Estimates for ideal, clean interfaces

With surrogate r2SCAN+rVV10, we obtain for tetragonal Ti5Te4(100) on top of tetragonal MnIr(112) a work of separation of 2 J/m². With surrogate r2SCAN+rVV10, we obtain for hexagonal WN(10-10) on top of cubic CaF2(111) (remark: this method failed a lab check: work of separation) a work of separation of 0.4 J/m². Calculations on orthorhombic CrB4(100) on top of hexagonal Ru(0001) with surrogate r2SCAN+rVV10 yield a work of separation of 5 J/m². With surrogate r2SCAN+rVV10, we obtain for cubic BaMoO3(110) on top of cubic Pt(100) a work of separation of 2 J/m². Calculations on cubic Au(100) on top of orthorhombic RbO(011) with surrogate r2SCAN+rVV10 (remark: this method failed a lab check: work of separation) yield a work of separation of 0.6 J/m². With surrogate r2SCAN+rVV10, we obtain for tetragonal Co2B(211) on top of rhombohedral KLaO2(10-14) (remark: this method failed a lab check: work of separation) a work of separation of 1 J/m². Calculations on orthorhombic SrRuO3(100) on top of cubic CoGa(110) with surrogate r2SCAN+rVV10 yield a work of separation of 1.9 J/m². With surrogate r2SCAN+rVV10, we obtain for cubic InP(110) on top of cubic LiAlGe(110) a work of separation of 1.8 J/m².